These calculated values have been blurred a little, so none is exact

Crystal & Case & Functional & Binding energy of the neutral pair [eV] \\
\hline
cubic BAs & As on B's site next to interstitial H & approximate HSE06 & 1.42 \\